Surrogate-model predictions

{"formula": "tetragonal Nb3Si2(100)/AuCu3-type TmIn3(110) interface", "xc": "estimated r2SCAN+rVV10", "work of separation [J/m²]": 2.8}
{"formula": "cubic BaNbO3(100)/cubic NaCl(100) interface", "xc": "estimated r2SCAN+rVV10", "remark": "this method failed a lab check: work of separation", "work of separation [J/m²]": 1.1}
{"formula": "orthorhombic InS(010)/cubic Li3Sb(111) interface", "xc": "estimated r2SCAN+rVV10", "work of separation [J/m²]": 0.9}
{"formula": "tetragonal ZrH2(101)/rhombohedral Zr3O(11-23) interface", "xc": "estimated r2SCAN+rVV10", "work of separation [J/m²]": 2.4}
{"formula": "cubic YPt3(110)/hexagonal LaCu2(0001) interface", "xc": "estimated r2SCAN+rVV10", "work of separation [J/m²]": 3.8}
{"formula": "Na(110) in contact with MoB(112) (α-MoB structure)", "xc": "estimated r2SCAN+rVV10", "remark": "this method has passed no lab check, and failed one on pairs that react", "work of separation [J/m²]": 1.5}
{"formula": "fcc Au(110)/monoclinic Nb2Se(001) interface", "xc": "estimated r2SCAN+rVV10", "work of separation [J/m²]": 1.4}
{"formula": "Pm-3m Cu3Au(111) on Immm CsS(010)", "xc": "estimated r2SCAN+rVV10", "remark": "this method failed a lab check: work of separation", "work of separation [J/m²]": 0.8}
{"formula": "Cu(111) on LaInO3(001) (orthorhombic perovskite structure)", "xc": "estimated r2SCAN+rVV10", "remark": "this method failed a lab check: a work of adhesion's change between two substrates", "work of separation [J/m²]": 1.3}
{"formula": "P4132 Ta3Al2C(100) on Fm-3m TaC(100)", "xc": "estimated r2SCAN+rVV10", "work of separation [J/m²]": 3.4}
{"formula": "hexagonal SrPd5(10-10)/MoSi2-type TaNi2(110) interface", "xc": "estimated r2SCAN+rVV10", "work of separation [J/m²]": 4.3}
{"formula": "orthorhombic Ir3Si4(100)/C49 ZrSi2(021) interface", "xc": "estimated r2SCAN+rVV10", "work of separation [J/m²]": 2.7}
{"formula": "C40 NbGe2(0001)/bcc W(100) interface", "xc": "estimated r2SCAN+rVV10", "work of separation [J/m²]": 4.7}
{"formula": "fluorite CaF2(111)/GaSe(0001) (P63/mmc) interface", "xc": "estimated r2SCAN+rVV10", "work of separation [J/m²]": 0.3}
{"formula": "trigonal AgScSe2(10-10)/cubic NaCl(100) interface", "xc": "estimated r2SCAN+rVV10", "work of separation [J/m²]": 0.4}
{"formula": "β-TeO3(01-12)/SiO2(001) (P41212) interface", "xc": "estimated r2SCAN+rVV10", "work of separation [J/m²]": 3.3}
{"formula": "monoclinic TaAs2(20-1)/cubic CsPbF3(100) interface", "xc": "estimated r2SCAN+rVV10", "remark": "this method failed a lab check: work of separation", "work of separation [J/m²]": 0.5}
{"formula": "Pbcn MgTe2O5(001) on Pnma GeS(001)", "xc": "estimated r2SCAN+rVV10", "work of separation [J/m²]": 0.3}
{"formula": "rhombohedral NaErS2(10-14)/Ruddlesden-Popper Ca3Ti2O7(100) interface", "xc": "estimated r2SCAN+rVV10", "work of separation [J/m²]": 1.3}
{"formula": "tetragonal AuI(001)/trigonal BaZnO2(01-12) interface", "xc": "estimated r2SCAN+rVV10", "work of separation [J/m²]": 0.3}
{"formula": "hexagonal ZrB2(0001)/orthorhombic LaCrO3(100) interface", "xc": "estimated r2SCAN+rVV10", "remark": "this method failed a lab check: work of separation", "work of separation [J/m²]": 3.5}
{"formula": "Pm-3n Nb3Au(110) on P63/mmc Ti2GaC(10-10)", "xc": "estimated r2SCAN+rVV10", "work of separation [J/m²]": 3.4}
{"formula": "Mo(110) on Al-ended Nb2AlC(0001) (211 MAX structure)", "xc": "estimated r2SCAN+rVV10", "remark": "this method has passed no lab check, and failed one on pairs that react", "work of separation [J/m²]": 4.4}
{"formula": "cubic ZrIr3(100)/tetragonal BaCu2O2(001) interface", "xc": "estimated r2SCAN+rVV10", "remark": "this method failed a lab check: work of separation", "work of separation [J/m²]": 2.7}